Surrogate-model predictions

Task: estimate the ML-estimated HSE06 result for a Zn–Mg defect pair (Zn_{Mo}–Mg_{Mo}) in molybdenite (MoS2) [P63/mmc].
Answer: E_b (Mg_{Mo}^{0} + Zn_{Mo}^{0} -> (Mg_{Mo}-Zn_{Mo})^{0}, positive = bound) 1.18 eV

Q: What does surrogate r²SCAN give for Ta_{i} diffusion in rhombohedral YOF (net charge +5)?
A: The migration barrier is 2.65 eV.